Machine-learning estimates, not calculations

formula  system  theory  remark  result
tetragonal rutile SnO2  one C atom in place of a host O atom immediately neighbouring a single Be atom replacing Sn  surrogate HSE06  shallow levels aren't counted  thermodynamic charge transition level (+2/0) from the valence band 2.53 eV
θ-Al2O3  substitutional Hf on the Al sublattice next to I substituting for O  ML-estimated HSE06  shallow levels aren't counted  thermodynamic +2/+1 level above the valence band 4.71 eV
zinc-blende BAs  Mo on B's site next to Mo on B's site  estimated HSE06  shallow levels aren't counted  ε(+1/0) above the valence band maximum 0.99 eV
zinc-blende GaAs  complex of As in place of one Ga atom and an extra, interstitial F atom  estimated HSE06  shallow levels aren't counted  (+1/0) level measured from the valence band maximum 0.88 eV
rhombohedral LaAlO3  nearest-neighbor pair of a manganese interstitial and hafnium substituting for aluminum  ML-HSE06  shallow levels aren't counted  +5/+4 level relative to the VBM 0.82 eV
zircon-type ZrSiO4  Sb at a site normally held by Si directly beside In substituting for Si  estimated HSE06  shallow levels aren't counted  0/-2 ionization level above the VBM 4.96 eV
cubic diamond (C)  Ag_C substitutional defect immediately neighbouring interstitial C  ML-estimated HSE06  shallow levels aren't counted  thermodynamic charge transition level (+1/0) from the valence band 2.16 eV
monoclinic HfO2  Cu_i defect directly beside the Cu interstitial  surrogate HSE06  shallow levels aren't counted  0/-2 thermodynamic level (from VBM) 5.13 eV